Estimated by a model fitted to DFT

{"formula": "HfO2", "sg": "P21/c", "case": "B migration by the interstitial mechanism, monoclinic, charge +1", "xc": "ML-estimated HSE06 hybrid DFT", "migration barrier [eV]": 1.32}
{"formula": "Al2O3", "sg": "C2/m", "case": "W migration by the interstitial mechanism, θ-phase, charge +4", "xc": "ML-estimated r2SCAN meta-GGA", "migration barrier [eV]": 1.88}
{"formula": "hexagonal SiC", "sg": "P63mc, #186", "case": "vacancy-assisted diffusion of substitutional strontium on carbon sites, 4H, q=+2", "xc": "surrogate r2SCAN meta-GGA", "migration barrier [eV]": 5.03}
{"formula": "tetragonal zirconium oxide ZrO2", "sg": "P42/nmc, #137", "case": "Si_i diffusion, tetragonal, q=-2", "xc": "estimated r2SCAN meta-GGA", "migration barrier [eV]": 1.26}
{"formula": "CdTe", "sg": "F-43m", "case": "Ru migration by the interstitial mechanism, zinc-blende, charge +2", "xc": "estimated HSE06 hybrid DFT", "migration barrier [eV]": 1}
{"formula": "LaAlO3", "sg": "R-3c", "case": "Cd migration by the interstitial mechanism, rhombohedral, charge 0", "xc": "ML-r2SCAN meta-GGA", "migration barrier [eV]": 0.99}
{"formula": "SiO2", "sg": "P3221", "case": "F migration by the interstitial mechanism, α-quartz, charge +1", "xc": "estimated HSE06 hybrid DFT", "migration barrier [eV]": 1.6}
{"formula": "tetragonal titanium oxide TiO2", "sg": "P42/mnm, #136", "case": "W_i diffusion, rutile, q=+2", "xc": "ML-estimated HSE06 hybrid DFT", "migration barrier [eV]": 1.93}